Surrogate-model predictions for possibly hypothetical materials (not first-principles results)

When a (110)-oriented surface of Ag6BiSbP4O16 (C2/m, monoclinic) (from the bulk band edges) is calculated with ML-DFT-HSE06, the CBM depth below vacuum is 3.66 eV.

When a (010)-oriented surface of Ge4Se3S (P2/c, monoclinic) (from the bulk band edges) is calculated with ML-DFT-HSE06, the CBM depth below vacuum is 3.75 eV.

When a (110)-oriented surface of BaSrZr2O6 (I-42m, tetragonal) (from the bulk band edges) is calculated with ML-DFT-HSE06, the CBM depth below vacuum is 0.94 eV.

When a (100)-oriented surface of Ca4Ge8Te2S9O (Pmn21, orthorhombic) (from the bulk band edges) is calculated with ML-r2SCAN+rVV10, the CBM depth below vacuum is 3.81 eV.